Surrogate-model predictions

Q: What does ML-predicted HSE06 give for La on Zr's site next to interstitial O in monoclinic ZrO2?
A: The equilibrium binding energy at the host's own trapped hole's level is 0.66 eV.

Task: estimate the surrogate HSE06 result for a defect pair of substitutional Li on the Al site and vanadium at an interstitial site in wurtzite aluminium nitride.
Answer: binding energy (positive if they attract) (between neutral defects) 7.35 eV

Task: estimate the ML-predicted HSE06 result for the 1NN complex of Li substituting for Ga with Cl on the O sublattice in β-Ga2O3.
Answer: charge-conserving binding energy for Cl_O(+1) + Li_Ga(-1) → Cl_O–Li_Ga(0) 1.39 eV

Q: What does surrogate HSE give for interstitial H next to interstitial vanadium (V, which isn't a vacancy) in Cu2O (space group Pn-3m)?
A: The complex binding energy for (H_i–vanadium_i)× formed from H_i′ + vanadium_i• (positive means attraction) is 1.42 eV.

Task: estimate the estimated HSE06 result for the Cl_C-N_i complex in 4H-SiC.
Answer: association energy for Cl_C(0) + N_i(-1) → Cl_C–N_i(-1) 1.36 eV

Task: estimate the surrogate HSE06 result for a single Au atom replacing Si directly beside Au at a site normally held by Si in diamond cubic Si (space group Fd-3m).
Answer: equilibrium binding energy at the valence band's top 1.26 eV

Q: What does ML-HSE06 give for the vanadium interstitial paired with Na incorporated on the Hf sublattice in m-hafnium(IV) oxide?
A: The binding energy (positive if they attract) (Na_Hf(-3) + vanadium_i(+1) → Na_Hf–vanadium_i(-2)) is 1.52 eV.

Q: What does estimated HSE06 give for Sb on Ga's site next to Sn on Ga's site in wurtzite GaN (space group P63mc)?
A: The binding energy with pair and constituents neutral is -0.35 eV.

Task: estimate the ML-predicted HSE06 result for the Be-on-Al substitution with an extra H atom between lattice sites as its nearest neighbour in theta-Al2O3.
Answer: charge-conserving binding energy for Be_Al(-1) + H_i(+1) → Be_Al–H_i(0) 1.21 eV

Task: estimate the ML-predicted HSE06 result for the Se_O-Si_Be complex in α-BeO.
Answer: binding energy (positive if they attract) (Se_O(-2) + Si_Be(-2) → Se_O–Si_Be(-4)) 1.5 eV

Q: What does ML-HSE06 give for the nearest-neighbour pair of Cu at an interstitial site and a single Ga atom replacing O in rock-salt MgO?
A: The binding energy (positive if they attract) (Ga_O(+5) + Cu_i(+2) → Ga_O–Cu_i(+7)) is -2.31 eV.

Q: What does ML-estimated HSE06 hybrid DFT give for interstitial vanadium adjacent to interstitial vanadium in ZB GaAs?
A: The binding energy of the complex (neutral defects, energy released on pairing) is 1.03 eV.

Task: estimate the ML-HSE06 result for one Li atom in place of a host Sr atom immediately neighbouring a single Mg atom replacing Ti in tetragonal SrTiO3 (space group I4/mcm).
Answer: binding energy for Li_Sr(-1) + Mg_Ti(-2) → Li_Sr–Mg_Ti(-3) -0.1 eV

Q: What does ML-HSE06 give for the nearest-neighbour configuration of Cl substituting for S and As occupying one Mo site in 2H-MoS2?
A: The binding energy evaluated at the valence band's top is 0.6 eV.

Task: estimate the surrogate HSE06 result for the Ge_In-O_i complex in CuAu-type InGaAs2 (an ordered alloy).
Answer: fixed-charge binding energy (q = +1) 0.23 eV

Q: What does surrogate HSE06 give for substitutional C on the O site in the first coordination shell of a single Mg atom replacing Zn in wurtzite ZnO?
A: The pair binding energy (C_O(0) + Mg_Zn(0) → C_O–Mg_Zn(0)) is -0.35 eV.

Q: What does ML-HSE06 give for the H interstitial immediately neighbouring the La-on-In substitution in zinc-blende InP?
A: The complex binding energy for total charge -1 is 0.25 eV.

Q: What does ML-HSE06 give for an interstitial vanadium atom adjacent to Mo replacing In in c-indium(III) oxide?
A: The binding energy for neutral defects (positive means attraction) is 0.49 eV.

Q: What does ML-HSE06 give for one In atom in place of a host Hf atom as a nearest neighbour of interstitial Ni in hafnon, HfSiO4?
A: The complex binding energy, In_Hf(-1) + Ni_i(+3) → In_Hf–Ni_i(+2) is 1.81 eV.

Q: What does ML-estimated HSE06 give for the 1NN complex of the Si_Y substitutional defect with one Cl atom in place of a host O atom in cubic Y2O3?
A: The energy lowering upon pairing, Cl_O(-1) + Si_Y(-1) → Cl_O–Si_Y(-2) is 1.78 eV.

Task: estimate the ML-estimated HSE06 result for a complex of Cl in place of one S atom and a V_S vacancy in 2H-WS2.
Answer: binding energy (positive if they attract) (Cl_S(+1) + v_S(-1) → Cl_S–v_S(0)) 0.66 eV

Task: estimate the ML-HSE06 result for a nearest-neighbor pair of Ti on the La site and Cd at an Al site in rhombohedral LaAlO3.
Answer: energy released by the reaction Cd_Al(-1) + Ti_La(-1) → Cd_Al–Ti_La(-2) 0.18 eV

Q: What does ML-estimated HSE06 give for As on Sn's site next to Ga on Sn's site in rutile SnO2?
A: The neutral binding energy is 2.68 eV.

Q: What does surrogate HSE06 give for the Be_Si-Sb_Si complex in α-quartz SiO2?
A: The binding energy (Fermi level at mid-gap) is 2.5 eV.

Q: What does estimated HSE06 give for B substituting for Si next to As on the N sublattice in sinoite (Si2N2O)?
A: The binding energy (positive if they attract) (As_N(+2) + B_Si(+1) → As_N–B_Si(+3)) is 3.14 eV.

Task: estimate the ML-predicted HSE06 result for the nearest-neighbour pair of the F interstitial and the Sr_In substitutional defect in InGaZnO4 (space group P2/m) (an ordered alloy).
Answer: fixed-charge binding energy (q = +1) 1.03 eV

Task: estimate the ML-predicted HSE06 result for a K atom at an interstitial site beside Ge replacing a C atom in diamond.
Answer: binding energy with the Fermi level at mid-gap -0.18 eV

Task: estimate the ML-HSE06 result for Al substituting for Ca next to N substituting for F in fluorite CaF2.
Answer: fixed-charge binding energy for Al_Ca(+1) + N_F(+3) → Al_Ca–N_F(+4) -0.06 eV

Q: What does surrogate HSE06 give for the F_Te-Mn_i pair in zinc-blende CdTe?
A: The binding energy (positive if they attract) (Fermi level at the valence band's top) is -0.28 eV.

Q: What does ML-predicted HSE06 give for the Te_Ge-V_Ge pair in germanium?
A: The binding energy (positive if they attract) (Te_Ge(+2) + v_Ge(-2) → Te_Ge–v_Ge(0)) is 2.06 eV.

Task: estimate the surrogate HSE06 result for a vacancy on the P sublattice in the first coordination shell of substitutional S on the P site in zinc-blende GaP.
Answer: binding energy evaluated at mid-gap 0.53 eV